{"formula": "a-Zn0.33Ga0.29In0.24Al0.14O1.33", "xc": "ML-r²SCAN", "remark": "a learned potential made the glass", "static relative permittivity": 13}
{"formula": "a-Si0.42Zr0.34Hf0.24Ox", "xc": "ML-r²SCAN", "remark": "a learned potential made the glass", "static relative permittivity": 12}
{"formula": "amorphous hafnium zirconium lanthanum aluminum oxynitride (Hf0.44Zr0.23La0.2Al0.13O1.675N0.107)", "xc": "ML-r²SCAN", "remark": "a learned potential made the glass", "static relative permittivity": 21}
{"formula": "a-Zn0.74W0.14Si0.12O1.4", "xc": "ML-r²SCAN", "remark": "a learned potential made the glass", "static relative permittivity": 12}
{"formula": "a-Ti0.75N0.09O0.09H0.07 (2.172 g/cc)", "xc": "ML-r²SCAN", "remark": "a learned potential made the glass", "static relative permittivity": 16}
{"formula": "amorphous Bi88Sn12 oxide", "xc": "ML-r²SCAN", "remark": "a learned potential made the glass", "static relative permittivity": 25}
{"formula": "a-Hf0.66Lu0.3La0.04O1.83", "xc": "ML-r²SCAN", "remark": "a learned potential made the glass", "static relative permittivity": 18}
{"formula": "a-Sn0.39Zn0.39Al0.15Ga0.07O1.5", "xc": "ML-r²SCAN", "remark": "a learned potential made the glass", "static relative permittivity": 13}
{"formula": "a-Al0.65Zr0.19Hf0.1Si0.06O1.68", "xc": "ML-r²SCAN", "remark": "a learned potential made the glass", "static relative permittivity": 12}
{"formula": "amorphous silicon aluminum titanium oxynitride (Si0.55Al0.29Ti0.16O0.604N0.834)", "xc": "ML-r²SCAN", "remark": "a learned potential made the glass", "static relative permittivity": 10}
{"formula": "amorphous In89Zn7Sn4 oxide", "xc": "ML-r²SCAN", "remark": "a learned potential made the glass", "static relative permittivity": 16}
{"formula": "a-Te0.38Al0.22As0.21Ge0.19", "xc": "ML-r²SCAN", "remark": "a learned potential made the glass", "static relative permittivity": 17}
{"formula": "a-Ge0.53Se0.38In0.09", "xc": "ML-r²SCAN", "remark": "a learned potential made the glass", "static relative permittivity": 24}
{"formula": "a-Al0.59Lu0.41Ox", "xc": "ML-r²SCAN", "remark": "a learned potential made the glass", "static relative permittivity": 11}
{"formula": "amorphous Al54La40Si6 oxide", "xc": "ML-r²SCAN", "remark": "a learned potential made the glass", "static relative permittivity": 15}
{"formula": "a-Ta0.69Hf0.19Ge0.12O2.34", "xc": "ML-r²SCAN", "remark": "a learned potential made the glass", "static relative permittivity": 16}
{"formula": "amorphous Zr56Y29B15 oxide", "xc": "ML-r²SCAN", "remark": "a learned potential made the glass", "static relative permittivity": 20}
{"formula": "amorphous Si47Ga27B26 at 2.736 g/cm³", "xc": "ML-r²SCAN", "remark": "a learned potential made the glass", "static relative permittivity": 22}
{"formula": "a-Si0.56Al0.25Ta0.19O1.97", "xc": "ML-r²SCAN", "remark": "a learned potential made the glass", "static relative permittivity": 5.9}
{"formula": "a-La0.92Ti0.08O1.54", "xc": "ML-r²SCAN", "remark": "a learned potential made the glass", "static relative permittivity": 26}
{"formula": "amorphous Si51P37Nb12 oxide", "xc": "ML-r²SCAN", "remark": "a learned potential made the glass", "static relative permittivity": 5.4}
{"formula": "amorphous Ga66Ti34 oxide", "xc": "ML-r²SCAN", "remark": "a learned potential made the glass", "static relative permittivity": 16}
{"formula": "amorphous Ti61Ni24C15 oxide", "xc": "ML-r²SCAN", "remark": "a learned potential made the glass", "static relative permittivity": 22}
{"formula": "a-Si0.62In0.38O1.81", "xc": "ML-r²SCAN", "remark": "a learned potential made the glass", "static relative permittivity": 8}
{"formula": "amorphous Si94Zr6 oxynitride with 44% N", "xc": "ML-r²SCAN", "remark": "a learned potential made the glass", "static relative permittivity": 6.6}
{"formula": "a-Ge0.52S0.29Te0.19", "xc": "ML-r²SCAN", "remark": "a learned potential made the glass", "static relative permittivity": 24}
{"formula": "amorphous Se66Sr28Al6 oxide", "xc": "ML-r²SCAN", "remark": "a learned potential made the glass", "static relative permittivity": 9}
{"formula": "amorphous Si68P17Al15 oxide", "xc": "ML-r²SCAN", "remark": "a learned potential made the glass", "static relative permittivity": 4.1}
{"formula": "a-Si0.81Lu0.19O1.91", "xc": "ML-r²SCAN", "remark": "a learned potential made the glass", "static relative permittivity": 5.4}
{"formula": "amorphous Sn59Ge20Y13Fe8 oxide", "xc": "ML-r²SCAN", "remark": "a learned potential made the glass", "static relative permittivity": 14}
{"formula": "a-W0.64Al0.27Ti0.09O2.5", "xc": "ML-r²SCAN", "remark": "a learned potential made the glass", "static relative permittivity": 9}
{"formula": "a-Bi2O3-ZrO2-Nb2O5-HfO2 (29.8 mol% Bi2O3, 19.9 mol% HfO2 and 12.1 mol% Nb2O5, balance ZrO2)", "xc": "ML-r²SCAN", "remark": "a learned potential made the glass", "static relative permittivity": 25}